Properties predicted by machine learning for possibly hypothetical materials (not calculations)

ML-r2SCAN meta-GGA predicts that SrLaSi4Ni2Pt2 [C2/m, monoclinic] has a resistivity–mean free path product along the worst axis of 28.3 ×10⁻¹⁶ Ω m².
ML-r2SCAN meta-GGA gives ZnIn4Ga5 [C2, monoclinic] a resistivity–mean free path product along the worst axis of 13.7 ×10⁻¹⁶ Ω m².
ML-r2SCAN meta-GGA predicts that Sr2Rh3As2 [Pmm2, orthorhombic] has a resistivity–mean free path product along the worst axis of 68 ×10⁻¹⁶ Ω m².
ML-r2SCAN meta-GGA gives Cu3TeSe2 [C2/m, monoclinic] a resistivity–mean free path product along the worst axis of 36.6 ×10⁻¹⁶ Ω m².
ML-r2SCAN meta-GGA predicts that SrW2Sn2 [C2/m, monoclinic] has a resistivity–mean free path product along the worst axis of 77 ×10⁻¹⁶ Ω m².
ML-r2SCAN meta-GGA predicts that LaNi2Pt2 [I4/mmm, tetragonal] has a resistivity–mean free path product along the worst axis of 18.6 ×10⁻¹⁶ Ω m².
ML-r2SCAN meta-GGA predicts that Sr3CaMg6Al2Cu4 [R3m, rhombohedral] has a resistivity–mean free path product along the worst axis of 27.1 ×10⁻¹⁶ Ω m².
ML-r2SCAN meta-GGA gives Zr3Al2Ni [I-42m] a resistivity–mean free path product along the worst axis of 34.2 ×10⁻¹⁶ Ω m².
ML-r2SCAN+rVV10 gives PdAuIn2 [Cmcm] a resistivity–mean free path product along the worst axis of 14.5 ×10⁻¹⁶ Ω m².
ML-r2SCAN meta-GGA predicts that Sc2Co2Sn [Immm, orthorhombic] has a resistivity–mean free path product along the worst axis of 46.9 ×10⁻¹⁶ Ω m².
ML-r2SCAN meta-GGA predicts that W2Rh3Cu [P4/mmm, tetragonal] has a resistivity–mean free path product along the worst axis of 11.9 ×10⁻¹⁶ Ω m².
ML-r2SCAN meta-GGA predicts that Sc8Cu2Al [C2/m, monoclinic] has a resistivity–mean free path product along the worst axis of 44.4 ×10⁻¹⁶ Ω m².
ML-r2SCAN meta-GGA predicts that Sc12AgIn3 [P4/mmm, tetragonal] has a resistivity–mean free path product along the worst axis of 37.6 ×10⁻¹⁶ Ω m².
ML-r2SCAN+rVV10 gives ordered YSn0.25Ge0.75 [Cmmm, orthorhombic] a resistivity–mean free path product along the worst axis of 42.8 ×10⁻¹⁶ Ω m².
ML-r2SCAN meta-GGA predicts that ZrRhGa [C2/m, monoclinic] has a resistivity–mean free path product along the worst axis of 22.6 ×10⁻¹⁶ Ω m².
ML-r2SCAN meta-GGA predicts that Co3Ge2Pd16Ru [C2, monoclinic] has a resistivity–mean free path product along the worst axis of 24.2 ×10⁻¹⁶ Ω m².